Estimates, from a fitted model

# ML-estimated volume per atom [Å³/atom]; ML-estimated linear coefficient of thermal expansion [10⁻⁶ K⁻¹]
ClMo3Se3 is 21 16
B2H4C6SCl6O2 is 16.6 29
BiCs3MgO14P4 is 16.3 16
Na6Al4O9 is 12.5 13
GeS6SrTe [P312] is 25 14
Br3Ca3P is 29 19
Mg0.95Ca0.05PtIn is 19.3 15
Cu7H4O24V6 is 11.2 9
ZnLa2Se4 (zinc lanthanum selenide) is 26 13
LaScMn intermetallic is 25 11
Al16MoPb2C12N14 is 12.3 5.7
H6O24P6Sr3Ti2 is 11.6 10
MgV2CuO7 (magnesium vanadium copper oxide) is 12.5 6.6
KNb4Br11 [Pmma] is 27 24
RbMoF6 is 17.6 29
TePt2O7 is 11.4 5.2